However they are worded, all statements below give machine-learned estimates of the named method's results, not calculations or measurements. Some random noise has been added.

Evaluating the neutral-pair binding energy for substitutional Se on the Ge site with a single O interstitial as its nearest neighbour in SiGe with surrogate HSE06 gives 1.29 eV.
For the pairwise binding energy for the H_Si substitutional defect and Cd substituting for Ge side by side in SiGe, ordered as zinc blende (the real alloy is random) (remark: all defects neutral), the surrogate HSE06 value is 2.01 eV.
For the defect binding energy (pair and separate parts all uncharged, positive means bound) for the 1NN complex of O at an interstitial site with an extra Ta atom between lattice sites in Si (Fd-3m), the surrogate HSE06 value is about 0.1 eV.
For Hf at a site normally held by Ge with substitutional Ti as its nearest neighbour in germanium, we find the surrogate HSE06 pair binding energy (energy of the isolated neutral defects minus that of the neutral pair) to be 1.2 eV.
Applied to the nearest-neighbour pair of Ru occupying one Ge site and the Sr_Si substitutional defect in SiGe (F-43m), surrogate HSE06 gives the association energy (energy released on pairing, with all species neutral) as 2.01 eV.
We consider one vanadium atom in place of a host Ge atom with Mg on the Si sublattice as its nearest neighbour in SiGe, ordered as zinc blende (the real alloy is random), for which the surrogate HSE06 pair dissociation energy (energy needed to split the neutral pair into isolated neutral defects) is about 1.7 eV.
Going by surrogate HSE06, the binding energy (energy released when two neutral defects form a neutral pair) for the Sr-on-Ge substitution as a nearest neighbour of As occupying one Ge site in SiGe, ordered as zinc blende (the real alloy is random) should be 1.3 eV.
According to surrogate HSE06, the trap binding energy (last interstitial only, all species neutral, positive if trapped) for an extra C atom between lattice sites attached to a vacant site bordered by four C in substitutional positions in germanium equals about 3.8 eV.
Based on surrogate HSE06, the full dissociation energy (cost of separating the cluster into a vacancy and individual dopants, all neutral) for a vacancy with one Sb and two Mg on neighbouring lattice sites in germanium is estimated at 4.7 eV.
In this work, the neutral-pair binding energy (positive when the pair is more stable than its separate neutral parts) for a pair of adjacent defects in Si (Fd-3m) comprising In substituting for Si and Cl on the Si sublattice at the surrogate HSE06 level is 2.0 eV.
Surrogate HSE06 predicts the binding energy (cost of moving the two defects far apart, all species neutral) for the 1NN complex of Zn substituting for Si with Fe on the Si sublattice in SiGe, ordered as zinc blende (the real alloy is random) to be 0.6 eV.
Turning to a defect pair in SiGe, ordered as zinc blende (the real alloy is random) with one Ag atom in place of a host Si atom next to one vanadium atom in place of a host Ge atom (remark: all defects neutral), the surrogate HSE06 binding energy amounts to about 1.3 eV.
Next is Si (Fd-3m) with Se substituting for Si sitting right next to a single Ru interstitial, where surrogate HSE06 puts the defect binding energy (pair and separate parts all uncharged, positive means bound) at 0.9 eV.
